{"compound": "monazite-type LaVO4(010)/rhombohedral AlF3(0001) interface", "method": "ML-r2SCAN+rVV10", "interface dipole [eV]": -2.74}